MoRhCu4 (F-43m, cubic) by ML-r2SCAN => K_0 212 GPa